Crystal  Symmetry  Theory  Result
Y3Hf3PdAs2  P3m1  ML-r2SCAN  elastic modulus 135 GPa
La6In2SiS14  P4/mbm  ML-r2SCAN  maximum polar-mode LO frequency ωLO 535 1/cm
Ba3SrGa3Al3O12Te  P1  ML-r2SCAN  refractive index 1.8
FeCo2Au2  I4/mmm  ML-r2SCAN  density of states at the Fermi level with spin-orbit coupling 0.53 per eV per atom
BaCa3Ga16Fe12O48  Im-3  ML-r2SCAN+U  imaginary dielectric function ε2 (interband only) at 1.5 eV 0.9
Y5Co2Bi  I4/mcm  ML-r2SCAN  imaginary dielectric function ε2 (interband only) at 1.5 eV 22
Mg6Al3PbO2  P-3m1  ML-r2SCAN  bulk modulus under hydrostatic loading 66 GPa
C14H22O8W2S2  P-1  ML-r2SCAN+rVV10  lower limit of lattice thermal conductivity 0.71 W/mK